Surrogate-model predictions

## I41/amd Mo2N(100) on Fm-3m NdS(100)
ML-predicted r2SCAN+rVV10 results
work of separation: 2 J/m²

## cubic NaCl (110)/ilmenite-type CaSnO3 (10-14)
ML-predicted r2SCAN+rVV10 results
work of separation: 0.77 J/m²

## orthorhombic LaRh (010)/hexagonal YB2 (10-10)
ML-predicted r2SCAN+rVV10 results
work of separation: 3.57 J/m²

## P6/mmm NbB2(0001) on I4/mcm Zr2Ni(110)
ML-predicted r2SCAN+rVV10 results
work of separation: 6.28 J/m²